Estimates from a network trained on simulations for real and hypothetical materials (not first-principles results).

ML-DFT-r2SCAN predicts that Au₅Sn₂ (Cmcm) has a reflectance (633 nm) of 76.3 %.
ML-r²SCAN with HSE06 band edges predicts that a hydrogen interstitial defect (Hᵢ) in Ag₃Co₃P₂Se₈ (P1) (under the most favorable growth conditions for the defect) (remark: further charges may be stable) has a formation energy with Fermi level at valence band top (charge 0) of 1.53 eV.
ML-r²SCAN shifted to the HSE06 gap gives ZnAl₂Te₄ (Pm) a birefringence at 589 nm of 0.098.
ML-r²SCAN+U predicts that LiAlW₂O₈ (C2/c) (evaluated at temperature T = 300 K) has a frequency below which heat is carried (90%) of 283 cm-1.
ML-DFT-r2SCAN predicts that LaSnCu2Zn (Imm2) has a reflectance (450 nm) of 49.2 %.
ML-r²SCAN+U+rVV10 shifted to the HSE06 gap predicts that C₂H₆ZnO₆ (P-1) has a direct absorption at 589 nm of 0.0 per μm.
ML-DFT-r2SCAN gives HgSiF₆ (R-3m) an electron mass (along c) of 0.62 m_e.
ML-DFT-r2SCAN gives CaIr₃Pt₂ (P6/mmm) a reflectance (450 nm) of 65.0 %.
ML-DFT-r2SCAN gives CaScGa (P-62m) an elastic constant (C13) of 36 GPa.
ML-DFT-r2SCAN gives YZr4N6 (Cmcm) a width of hyperbolic range of 0.530 eV.
ML-DFT-r2SCAN predicts that Sc₄Ni₃Co (Amm2) has a cohesive energy of 4.72 eV/atom.
ML-DFT-r2SCAN predicts that LaAlIrF6 (P-31c) has an estimated least direct gap slope with log volume of -1.26 eV.
ML-DFT-r2SCAN predicts that FrPrMgZnPtAu (P21/m) has a universal anisotropy index of 1.74.
ML-DFT-r2SCAN predicts that BaCaAg3 (Cmcm) has a lowest plasma frequency of 3.26 eV.
ML-DFT-r2SCAN gives PrCuO2 (R-3m) an electron Frohlich coupling of 1.84.
ML-DFT-r2SCAN predicts that Zr₃LiAl₂N (Fd-3m) has an interband ε2 (1.25 eV) of 27.1.